Hg3Y (space group P63/mmc)
functional: ML-r²SCAN
net magnetic moment: 0.000 μB/atom

Al2Pd13 (space group C2/m)
functional: ML-r²SCAN
net magnetic moment: 0.001 μB/atom

InTlB2P4 (space group I-4)
functional: ML-HSE06
net magnetic moment: 0.000 μB/atom

SnGeP4O14 (space group P1)
functional: ML-r²SCAN
net magnetic moment: 0.000 μB/atom